Estimates, from a fitted model

For each compound: ML-estimated phonon thermal conductivity [W/(m K)]; ML-estimated energy of formation [eV per atom]; ML-estimated H_V [gigapascals]
rubidium rhenium selenide (Rb2Re2Se5) = 1.0 -0.70 1.50
Be3InSb3 (P21/c) = 6.3 -0.02 4.22
ReSeO = 21 -0.93 7.9
indium gallium selenide (In3.92Ga0.08Se3) = 0.73 -0.46 1.41
calcium gadolinium gallium antimonide (Ca15Gd5Ga6Sb21) = 0.9 -0.98 2.79
PbS0.48Se0.52 = 1.5 -0.50 0.61
barium strontium iron antimonide (Ba0.276Sr0.644Fe4Sb12.04) = 1.7 -0.20 4.30
Li3LaSb2 (P-3m1) = 2.5 -0.95 2.79
monoclinic Cs3Ta2SbSe11 (Cc) = 0.47 -0.85 1.24
Co0.85Ni0.15As3 = 10 -0.24 9.0
CsSnAsS3 = 0.9 -0.71 0.82
Cs0.9CrGeTe2.1 = 1.0 -0.55 1.77
GdNi4Cd intermetallic = 5.2 -0.32 4.94
Sn2O2S6 = 3.1 -0.61 1.84
MgNiSb = 5.4 -0.41 3.54
CoSi0.91Ge0.09 = 6.9 -0.46 11.7
Ta2.7Co0.99Sb0.3S6 = 4.2 -1.04 6.0
Ca0.9604Sb12.08Fe4Nb0.0196 = 1.6 -0.18 4.31
Mn2NbAl intermetallic = 17 -0.35 8.5
barium aluminum antimonide (Ba3AlSb3) = 0.9 -1.05 2.17
sodium lanthanum aluminum sulfide (NaLaAl4S8) = 1.6 -1.58 3.21
Zn2Sb2Se = 4.1 -0.36 2.54
Ti0.867Fe1.4191Hf0.0439Sb = 7.4 -0.42 6.2
Mo0.69W0.31S0.7Se1.3 = 26 -0.80 4.33
tetragonal copper bismuth antimonide (CuBiSb2) (P4/nmm) = 2.0 -0.01 2.11
FeSb2Be = 5.6 -0.11 4.20
europium copper sulfide (EuCuS) = 2.5 -1.41 3.05
dysprosium osmium antimonide (DyOs4Sb12) = 1.6 -0.23 4.57
Ba0.95Pb0.05TiS3 = 0.9 -1.87 2.34
indium zinc sulfide (In5ZnS) = 1.0 -0.22 1.27
Sb1.95As0.05Te3 = 1.0 -0.12 0.68
zirconium cobalt iridium silicide (ZrCo0.9Ir0.1Si) = 8 -0.91 11.5